| formula | theory | interface energy [J/m²] |
|---|---|---|
| interface between Ti5Sn3 and AlGaN2(10-10) | ML-r2SCAN | 0.1 |
| interface between Ag3In and Ge(111) | ML-r2SCAN | 0.6 |
| interface between Ca2N and InGaP2(001) | ML-r2SCAN | -0.8 |
| interface between TiB2 and Si(110), with Be segregation | ML-r2SCAN | 1.7 |
| interface between ErS and GaN(0001) | ML-r2SCAN | 0.6 |
| interface between WIr and CdZnTe2(001) | ML-r2SCAN | 1.5 |
| interface between Ta3Sn and InGaP2(110) | ML-r2SCAN | 0.4 |
| interface between Cr3Si and AlGaN2(10-10) | ML-r2SCAN | 2.7 |
| interface between NbH2 and AlP(110) | ML-r2SCAN | 1.1 |
| ReSi on AlSb(110) | ML-r2SCAN | 1.4 |
| NbC on GaN(0001) | ML-r2SCAN | -0.1 |
| interface between MgY and Ge(100) | ML-r2SCAN | -1.8 |